Machine-learning estimates, not calculations

Task: estimate the ML-r2SCAN+rVV10 result for cubic HfB12 (110)/hexagonal MoC (11-20).
Answer: W_sep 4.66 J/m²

Q: What does ML-r2SCAN+rVV10 give for cubic YB6 (111)/orthorhombic Ag2SO4 (001) (remark: this method failed a lab check: work of separation)?
A: The W_sep is 1.57 J/m².

Task: estimate the ML-r2SCAN+rVV10 result for rhombohedral CaCN2 (01-12)/rhombohedral CuGaO2 (01-12).
Answer: W_sep 0.76 J/m²

Q: What does ML-r2SCAN+rVV10 give for MgCu2-type ZrW2 (110)/β-DyH2 (110)?
A: The W_sep is 3.03 J/m².

Task: estimate the ML-r2SCAN+rVV10 result for body-centered cubic Ta (110)/rhombohedral CaSnF6 (01-12) (remark: this method failed a lab check: work of separation).
Answer: W_sep 1.59 J/m²

Q: What does ML-r2SCAN+rVV10 give for orthorhombic Pt2Ge3 (100)/InSe (0001) (P-6m2) (remark: this method failed a lab check: work of separation)?
A: The W_sep is 0.78 J/m².

Task: estimate the ML-r2SCAN+rVV10 result for cubic V3Ge (110)/pyrite-type PdAs2 (110).
Answer: W_sep 4.05 J/m²

Q: What does ML-r2SCAN+rVV10 give for Cd (0001) in contact with scheelite-type CaMoO4 (112) (remark: this method failed a lab check: a work of adhesion's change between two substrates)?
A: The W_sep is 0.4 J/m².